Output of a DFT surrogate for possibly hypothetical materials.

With ML-r2SCAN+rVV10, we obtain for P63/mmc C(0001) on Pn-3m SiC2N4(111) (remark: this method failed a lab check) a work per unit area to separate the interface into two free surfaces of 0.3 J m⁻².